Estimates for ideal, clean interfaces

ML-estimated r2SCAN+rVV10 run on Ta(100) (Im-3m)/YSi(111) (Cmcm) interface finished: work of separation = 2.86 J m-2
ML-estimated r2SCAN+rVV10 run on BaMoO3(100) (Pm-3m)/Co(100) (Fm-3m) interface finished: work of separation = 2.78 J m-2
ML-estimated r2SCAN+rVV10 run on TaSi2(0001) (P6422)/Hf(0001) (P63/mmc) interface finished: work of separation = 4.57 J m-2
ML-estimated r2SCAN+rVV10 run on Ir2P(100) (Fm-3m)/Ba3Nb2O8(01-12) (R-3m) interface (remark: this method failed a lab check: work of separation) finished: work of separation = 0.96 J m-2
ML-estimated r2SCAN+rVV10 run on MnSb(10-10) (P63/mmc)/Mg3Sb2(0001) (P-3m1) interface (remark: this method failed a lab check: work of separation) finished: work of separation = 0.75 J m-2
ML-estimated r2SCAN+rVV10 run on P213 CoSi(100) on Pca21 CoAsS(100) (remark: this method failed a lab check: work of separation) finished: work of separation = 1.73 J m-2
ML-estimated r2SCAN+rVV10 run on P4/mmm MnAl(201) on Pnma Co2Si(001) finished: work of separation = 3.76 J m-2
ML-estimated r2SCAN+rVV10 run on ZrB12(110) (Fm-3m)/LaNi2(110) (Fd-3m) interface finished: work of separation = 4.41 J m-2
ML-estimated r2SCAN+rVV10 run on TiSe(10-10) (P63/mmc)/InTe(100) (Fm-3m) interface finished: work of separation = 0.69 J m-2
ML-estimated r2SCAN+rVV10 run on Pnma SrCaSn(100) on F-43m LiZnN(110) finished: work of separation = 1.22 J m-2
ML-estimated r2SCAN+rVV10 run on WSi2(001) (I4/mmm)/MgS(100) (Fm-3m) interface (remark: this method failed a lab check: work of separation) finished: work of separation = 0.68 J m-2
ML-estimated r2SCAN+rVV10 run on NiSi(001) (Pnma)/Ti6Ge5(010) (Ibam) interface finished: work of separation = 3.07 J m-2
ML-estimated r2SCAN+rVV10 run on Yb3Si5(10-11) (P-62m)/SiTe2(10-10) (P-3m1) interface finished: work of separation = 1.67 J m-2
ML-estimated r2SCAN+rVV10 run on P-6m2 MoC(11-20) on Cmc21 Ca3Ti2O7(110) (remark: this method failed a lab check: work of separation) finished: work of separation = 1.47 J m-2
ML-estimated r2SCAN+rVV10 run on Mo3B2(110) (P4/mbm)/TiSe2(0001) (P-3m1) interface finished: work of separation = 2.36 J m-2
ML-estimated r2SCAN+rVV10 run on KDyS2(10-11) (R-3m)/SnSe(100) (Pnma) interface finished: work of separation = 0.34 J m-2
ML-estimated r2SCAN+rVV10 run on AuSn(10-10) (P63/mmc)/Tl(0001) (P63/mmc) interface finished: work of separation = 1.04 J m-2
ML-estimated r2SCAN+rVV10 run on R32 Ni3S2(10-11) on P63/mmc Mg(10-10) finished: work of separation = 1.42 J m-2
ML-estimated r2SCAN+rVV10 run on NbIr(101) (P4/mmm)/MnGa(001) (P4/mmm) interface finished: work of separation = 4.28 J m-2
ML-estimated r2SCAN+rVV10 run on In(101) on a KTaO3(110) substrate (remark: this method failed a lab check: a work of adhesion's change between two substrates) finished: work of separation = 0.62 J m-2
ML-estimated r2SCAN+rVV10 run on Au(111) on a N-terminated Ti3AlN(001) substrate (remark: this method has passed no lab check, and failed one on pairs that react) finished: work of separation = 2.57 J m-2
ML-estimated r2SCAN+rVV10 run on BiF3(100) (Pnma)/CdSe(0001)A (P63mc) interface finished: work of separation = 0.58 J m-2
ML-estimated r2SCAN+rVV10 run on Y(0001) on a B-terminated MgB2(0001) substrate (remark: this method has passed no lab check, and failed one on pairs that react) finished: work of separation = 5.03 J m-2
ML-estimated r2SCAN+rVV10 run on R-3m Ba2NF(10-14) on Cmc21 Ca3Ti2O7(100) finished: work of separation = 1.27 J m-2